# Neural-network predictions for known or invented materials (not simulated directly)

With ML-r2SCAN meta-GGA, we obtain for orthorhombic Hf2V (space group Cmmm) an estimated VBM–CBM gap of 0.00 eV.
With ML-r2SCAN with HSE06 band edges, we obtain for the interface between NiSi2 and ZnO(000-1) (remark: this method failed a lab check) a Schottky barrier Φn of -0.07 eV.
Calculations on amorphous Te50Se26Si17As7 with an ML model of a learned potential yield a density (d) of 4.47 g/cc.
Calculations on the (11-21) hexagonal Sc6NiSb2 surface (space group P-62m) with ML-r2SCAN meta-GGA yield an electron work function of 3.44 eV.